Estimated by a model fitted to DFT

## zinc blende GaP, titanium-for-gallium substitution neighboring an indium-for-gallium substitution
ML-predicted HSE06 hybrid DFT results
complex binding energy (positive = bound) for Fermi level at the conduction band minimum: 0.03 eV

## h-BN, tungsten-for-boron substitution neighboring a magnesium-for-boron substitution
ML-HSE06 hybrid DFT results
complex binding energy (positive = bound) for Mg<sub>B</sub><sup>-</sup> + W<sub>B</sub><sup>+</sup> ⇌ (Mg<sub>B</sub>-W<sub>B</sub>)<sup>0</sup>: 1.63 eV

## C (space group Fd-3m), interstitial Cl next to interstitial vanadium (V, which isn't a vacancy)
ML-predicted HSE06 hybrid DFT results
complex binding energy (positive = bound) for Cl<sub>i</sub><sup>0</sup> + vanadium<sub>i</sub><sup>+</sup> ⇌ (Cl<sub>i</sub>-vanadium<sub>i</sub>)<sup>+</sup>: 2.62 eV

## wurtzite AlN (space group P6<sub>3</sub>mc, #186), hydrogen in an interstitial position neighboring a tin-for-aluminum substitution
estimated HSE06 hybrid DFT results
complex binding energy (positive = bound) for Sn<sub>Al</sub><sup>+</sup> + H<sub>i</sub><sup>-</sup> ⇌ (Sn<sub>Al</sub>-H<sub>i</sub>)<sup>0</sup>: 1.08 eV

## m-ZrO<sub>2</sub>, lanthanum-for-zirconium substitution neighboring a carbon-for-zirconium substitution
ML-HSE06 hybrid DFT results
complex binding energy (positive = bound) for C<sub>Zr</sub><sup>0</sup> + La<sub>Zr</sub><sup>-</sup> ⇌ (C<sub>Zr</sub>-La<sub>Zr</sub>)<sup>-</sup>: 0.96 eV

## ordered Hf<sub>0.5</sub>Zr<sub>0.5</sub>O<sub>2</sub> (space group Pc, #7), manganese in an interstitial position neighboring the hafnium vacancy, alloy with ordered site occupancy
ML-predicted HSE06 hybrid DFT results
complex binding energy (positive = bound) for V<sub>Hf</sub><sup>4-</sup> + Mn<sub>i</sub><sup>3+</sup> ⇌ (V<sub>Hf</sub>-Mn<sub>i</sub>)<sup>-</sup>: 5.08 eV

## corundum (Al<sub>2</sub>O<sub>3</sub>), antimony-for-aluminum substitution neighboring a carbon-for-oxygen substitution
ML-estimated HSE06 hybrid DFT results
complex binding energy (positive = bound) for C<sub>O</sub><sup>-</sup> + Sb<sub>Al</sub><sup>2+</sup> ⇌ (C<sub>O</sub>-Sb<sub>Al</sub>)<sup>+</sup>: 2.79 eV

## diamond-cubic Ge, substitutional zinc impurity neighboring a substitutional boron impurity
ML-predicted HSE06 hybrid DFT results
complex binding energy (positive = bound) for Fermi level at the valence band maximum: -0.6 eV

## CuAu-I ordered InGaAs2 (space group P-4m2), Sn on Ga's site next to Zn on In's site, an ordered alloy
ML-HSE06 hybrid DFT results
complex binding energy (positive = bound) for Sn<sub>Ga</sub><sup>+</sup> + Zn<sub>In</sub><sup>-</sup> ⇌ (Sn<sub>Ga</sub>-Zn<sub>In</sub>)<sup>0</sup>: 0.29 eV

## 4H-SiC (space group P63mc), Mg on Si's site next to interstitial Ni
estimated HSE06 hybrid DFT results
complex binding energy (positive = bound) for Fermi level at the conduction band minimum: 0.46 eV

## monoclinic HfO<sub>2</sub> (space group P2<sub>1</sub>/c, #14), vanadium in an interstitial position neighboring hydrogen in an interstitial position
ML-estimated HSE06 hybrid DFT results
complex binding energy (positive = bound) for H<sub>i</sub><sup>-</sup> + vanadium<sub>i</sub><sup>+</sup> ⇌ (H<sub>i</sub>-vanadium<sub>i</sub>)<sup>0</sup>: 1.07 eV

## alpha-quartz SiO<sub>2</sub>, hydrogen in an interstitial position neighboring the silicon vacancy
ML-predicted HSE06 hybrid DFT results
complex binding energy (positive = bound) for V<sub>Si</sub><sup>-</sup> + H<sub>i</sub><sup>+</sup> ⇌ (V<sub>Si</sub>-H<sub>i</sub>)<sup>0</sup>: 3.61 eV